Surrogate-model predictions

ML-r2SCAN+rVV10 predicts that Na (110) (Im-3m)/Sr2SnS4 (100) (Ama2) (remark: this method failed a lab check: work of separation) has a work of separation of 0.92 J/m².
ML-r2SCAN+rVV10 predicts that P63/mmc Zr3Al3C5(0001) on Pm-3m NiAl(110) has a work of separation of 2.98 J/m².
ML-r2SCAN+rVV10 predicts that Fm-3m ZrN(100) on Fm-3m PbTe(100) (remark: this method failed a lab check: work of separation) has a work of separation of 1.1 J/m².
ML-r2SCAN+rVV10 gives Pm-3m LaMg(100) on Pm-3m YPd3(110) a work of separation of 3.5 J/m².
ML-r2SCAN+rVV10 predicts that P63/mmc Hf3Al3C5(0001) on I4/mcm Ni2B(101) has a work of separation of 3.89 J/m².
ML-r2SCAN+rVV10 gives CuGaSe2 (101) (I-42d)/Tm2O2S (0001) (P-3m1) a work of separation of 0.44 J/m².
ML-r2SCAN+rVV10 gives TiO2 (100) (P42/mnm)/CaMg2Sb2 (10-11) (P-3m1) a work of separation of 0.7 J/m².
ML-r2SCAN+rVV10 predicts that CuS2 (110) (Pa-3)/NiS (02-21) (R3m) has a work of separation of 0.98 J/m².